Neural-network predictions for materials that may not exist (not simulated directly):

Calculations on XeF₂(211) (I4/mmm) on a SiB₃(010) (Imma) substrate with ML-r2SCAN+rVV10 (remark: this method failed a lab check) yield a work of separation of 3.97 J/m².
Calculations on ZnSe(110) (F-43m) on a ZnSiAs₂(110) (I-42d) substrate with ML-r2SCAN+rVV10 (remark: this method failed a lab check) yield a work of separation of 1.33 J/m².